ML estimates for real and hypothetical materials (not calculations)

According to ML-r2SCAN+rVV10, P63/mmc Mg(0001) on F-43m GaAs(100), lattice match 4 (remark: this method failed a lab check) has an interface separation energy of 1.38 J m⁻².
At the ML-r2SCAN+rVV10 level, Cmc21 Cs2S3(110) on Pmc21 AlInN2(100) [wurtzite (11-20)] (remark: this method failed a lab check) shows an interface separation energy of 0.56 J m⁻².
At the ML-r2SCAN+rVV10 level, F-43m VFeSb(110) on Pm-3m HoMg(100) (remark: this method failed a lab check) shows an interface separation energy of 2.93 J m⁻².
According to ML-r2SCAN+rVV10, Fm-3m NaCl(100) on R-3m RbHoSe2(10-14) (remark: this method failed a lab check) has an interface separation energy of 0.43 J m⁻².
According to ML-r2SCAN+rVV10, Fm-3m Pt(110) on P-1 HfZrO4(101) [baddeleyite (-101)] (remark: this method failed a lab check) has an interface separation energy of 1.78 J m⁻².
According to ML-r2SCAN+rVV10, R32 Ni3Se2(10-11) on F-43m SiC(110) (remark: this method failed a lab check) has an interface separation energy of 1.66 J m⁻².
According to ML-r2SCAN+rVV10, P4/nmm AgLaOS(102) on Fm-3m HfC(100) (remark: this method failed a lab check) has an interface separation energy of 1.35 J m⁻².
At the ML-r2SCAN+rVV10 level, I41/amd Sn(110) on Pm-3m SrHg(110), lattice match 2 (remark: this method failed a lab check) shows an interface separation energy of 1.42 J m⁻².
At the ML-r2SCAN+rVV10 level, Pm-3m BaNbO3(110) on Fd-3m Si(100), lattice match 4 (remark: this method failed a lab check) shows an interface separation energy of 1.72 J m⁻².
According to ML-r2SCAN+rVV10, Fd-3m YPt2(100) on Fm-3m RbBr(100), lattice match 2 (remark: this method failed a lab check) has an interface separation energy of 0.60 J m⁻².
According to ML-r2SCAN+rVV10, R-3m CuInO2(01-12) on Pnma SrCO3(001) (remark: this method failed a lab check) has an interface separation energy of 0.74 J m⁻².
According to ML-r2SCAN+rVV10, I4/mmm Y2BiO2(001) on C2/m TaSb2(10-1) (remark: this method failed a lab check) has an interface separation energy of 1.91 J m⁻².
At the ML-r2SCAN+rVV10 level, Pm-3m YMg(100) on P-3m1 SrZn2P2(0001), lattice match 2 (remark: this method failed a lab check) shows an interface separation energy of 2.39 J m⁻².
At the ML-r2SCAN+rVV10 level, C2/c Cu6Sn5(100) on Pnma YScO3(100) (remark: this method failed a lab check) shows an interface separation energy of 1.03 J m⁻².
At the ML-r2SCAN+rVV10 level, Pm-3m FeCo(110) on P31c Si3N4(10-10) (remark: this method failed a lab check) shows an interface separation energy of 2.73 J m⁻².
According to ML-r2SCAN+rVV10, R-3 ZnSnF6(01-12) on P63mc AlN(11-20), lattice match 4 (remark: this method failed a lab check) has an interface separation energy of 2.20 J m⁻².
At the ML-r2SCAN+rVV10 level, R-3m RbLuS2(0001) on R-3m PtTe(0001) (remark: this method failed a lab check) shows an interface separation energy of 0.35 J m⁻².
According to ML-r2SCAN+rVV10, I-4 Ni3P(110) on F-43m AlSb(110), lattice match 2 (remark: this method failed a lab check) has an interface separation energy of 1.53 J m⁻².
According to ML-r2SCAN+rVV10, Fm-3m BaF2(111) on Pnma SrGd2O4(100) (remark: this method failed a lab check) has an interface separation energy of 0.63 J m⁻².
According to ML-r2SCAN+rVV10, R-3m PdCoO2(0001) on Fm-3m DyH2(111) (remark: this method failed a lab check) has an interface separation energy of 4.18 J m⁻².
At the ML-r2SCAN+rVV10 level, P-6c2 BaTiSi3O9(0001) on Fm-3m BaS(100) (remark: this method failed a lab check) shows an interface separation energy of 1.19 J m⁻².
According to ML-r2SCAN+rVV10, Fdd2 PtF4(010) on P6322 BaAl2O4(0001) (remark: this method failed a lab check) has an interface separation energy of 1.58 J m⁻².
At the ML-r2SCAN+rVV10 level, Pnma La2TiO5(001) on R3m GeTe(11-20) (remark: this method failed a lab check) shows an interface separation energy of 0.79 J m⁻².
According to ML-r2SCAN+rVV10, Fd-3m ZrW2(110) on R3c Ag3AsSe3(11-20) (remark: this method failed a lab check) has an interface separation energy of 3.49 J m⁻².
According to ML-r2SCAN+rVV10, Pm-3n V3Si(100) on P-6m2 WV(10-10) (remark: this method failed a lab check) has an interface separation energy of 5.56 J m⁻².
According to ML-r2SCAN+rVV10, Fm-3m Ir(100) on I-43d Y2C3(100) (remark: this method failed a lab check) has an interface separation energy of 3.79 J m⁻².
At the ML-r2SCAN+rVV10 level, P-3m1 PtSe2(0001) on R3m InGaZnO4(11-20) (remark: this method failed a lab check) shows an interface separation energy of 0.48 J m⁻².
According to ML-r2SCAN+rVV10, C2/m Al2O3(100) on P21/c TaON(100) (remark: this method failed a lab check) has an interface separation energy of 1.14 J m⁻².
At the ML-r2SCAN+rVV10 level, R-3m CuAlO2(01-12) on Fm-3m MgS(100) (remark: this method failed a lab check) shows an interface separation energy of 0.67 J m⁻².
According to ML-r2SCAN+rVV10, Fm-3m NaF(100) on Fm-3m Au(111), lattice match 3 (remark: this method failed a lab check) has an interface separation energy of 0.45 J m⁻².
According to ML-r2SCAN+rVV10, Fm-3m RbBr(100) on R-3m B6O(01-12) (remark: this method failed a lab check) has an interface separation energy of 0.62 J m⁻².
According to ML-r2SCAN+rVV10, P4/mmm NbIr(101) on P-3m1 Mg3Sb2(10-11) (remark: this method failed a lab check) has an interface separation energy of 1.94 J m⁻².